# Estimates from a network trained on simulations

Crystal; Space group; Case; Theory; Defect formation enthalpy ΔHf [eV]
SnSr2O4; P42/ncm; neutral V_{O} defect, μ_O at the O-rich limit; ML-r2SCAN; 4.70